Surrogate-model predictions

compound	method	remark	result
hexagonal Ru(10-10)/orthorhombic CrB(010) interface	surrogate r2SCAN+rVV10	-	ideal work of separation (W<sub>sep</sub>) 5.54 J m-2
cubic CdTe(110)/rhombohedral ScCl<sub>3</sub>(0001) interface	surrogate r2SCAN+rVV10	-	ideal work of separation (W<sub>sep</sub>) 0.14 J m-2
P63mc InN(0001)A on R-3m RbYS2(0001)	surrogate r2SCAN+rVV10	-	ideal work of separation (W<sub>sep</sub>) 0.28 J m-2
P4/nmm ZrSiS(001) on Cmcm Fe3Al2Si4(001)	surrogate r2SCAN+rVV10	-	ideal work of separation (W<sub>sep</sub>) 1.61 J m-2
Fe(110) in contact with Si-terminated W<sub>5</sub>Si<sub>3</sub>(110) (W5Si3 structure)	surrogate r2SCAN+rVV10	this method has passed no lab check, and failed one on pairs that react	separation work 4.36 J m-2
tetragonal Rb<sub>2</sub>HgO<sub>2</sub>(001)/cubic CsPbBr<sub>3</sub>(100) interface	surrogate r2SCAN+rVV10	-	ideal work of separation (W<sub>sep</sub>) 0.35 J m-2
cubic PmPo(100)/tetragonal Ga<sub>2</sub>Te<sub>5</sub>(101) interface	surrogate r2SCAN+rVV10	this method failed a lab check: work of separation	ideal work of separation (W<sub>sep</sub>) 0.96 J m-2
I4/mmm In(101) on I4mm Pb2ZrTiO6(100) [perovskite (110)]	surrogate r2SCAN+rVV10	this method failed a lab check: work of separation	ideal work of separation (W<sub>sep</sub>) 0.76 J m-2
hexagonal perovskite Ba<sub>5</sub>Nb<sub>4</sub>O<sub>15</sub>(0001)/hexagonal K<sub>3</sub>As(10-10) interface	surrogate r2SCAN+rVV10	-	ideal work of separation (W<sub>sep</sub>) 0.84 J m-2
hexagonal MoP(10-11)/TiSi<sub>2</sub>(010) [Fddd] interface	surrogate r2SCAN+rVV10	-	ideal work of separation (W<sub>sep</sub>) 3.44 J m-2
orthorhombic BaPd(010)/orthorhombic NbB(111) interface	surrogate r2SCAN+rVV10	-	ideal work of separation (W<sub>sep</sub>) 1.53 J m-2
CrB-type NiB(010)/cubic Laves phase MgCu<sub>2</sub>(110) interface	surrogate r2SCAN+rVV10	-	ideal work of separation (W<sub>sep</sub>) 2.89 J m-2
B2 TmTl(110)/D0a Cu<sub>3</sub>Al(100) interface	surrogate r2SCAN+rVV10	-	ideal work of separation (W<sub>sep</sub>) 2.39 J m-2
NaCl-type PaAs(100)/rhombohedral Ba<sub>2</sub>NF(10-14) interface	surrogate r2SCAN+rVV10	this method failed a lab check: work of separation	ideal work of separation (W<sub>sep</sub>) 1.94 J m-2
orthorhombic Cu<sub>2</sub>SnTe<sub>3</sub>(010)/cubic HfPdSn(110) interface	surrogate r2SCAN+rVV10	this method failed a lab check: work of separation	ideal work of separation (W<sub>sep</sub>) 2.15 J m-2
trigonal Ti<sub>6</sub>O(10-10)/WC-type ZrTe(10-10) interface	surrogate r2SCAN+rVV10	-	ideal work of separation (W<sub>sep</sub>) 1.95 J m-2
Cmc21 WP2(021) on Fm-3m Co(111)	surrogate r2SCAN+rVV10	-	ideal work of separation (W<sub>sep</sub>) 3.2 J m-2
Fm-3m HfC(100) on I4/mcm V5Si3(100)	surrogate r2SCAN+rVV10	-	ideal work of separation (W<sub>sep</sub>) 4.88 J m-2
hexagonal Nb<sub>3</sub>S<sub>4</sub>(10-10)/cubic Cu<sub>3</sub>Au(110) interface	surrogate r2SCAN+rVV10	-	ideal work of separation (W<sub>sep</sub>) 1.9 J m-2
Cu3Au-type NbIr<sub>3</sub>(100)/cubic LaZn(100) interface	surrogate r2SCAN+rVV10	-	ideal work of separation (W<sub>sep</sub>) 4.55 J m-2
cubic RuSe<sub>2</sub>(100)/tetragonal AgIn<sub>5</sub>Se<sub>8</sub>(001) interface	surrogate r2SCAN+rVV10	-	ideal work of separation (W<sub>sep</sub>) 0.76 J m-2
hexagonal NiSb(10-11)/monoclinic GaTe(20-1) interface	surrogate r2SCAN+rVV10	this method failed a lab check: work of separation	ideal work of separation (W<sub>sep</sub>) 0.7 J m-2
orthorhombic SnWO<sub>4</sub>(010)/orthorhombic perovskite YScO<sub>3</sub>(110) interface	surrogate r2SCAN+rVV10	-	ideal work of separation (W<sub>sep</sub>) 1.18 J m-2
P63/mmc Ti3AlC2(0001) on R-3m CdCl2(0001)	surrogate r2SCAN+rVV10	this method failed a lab check: work of separation	ideal work of separation (W<sub>sep</sub>) 2.09 J m-2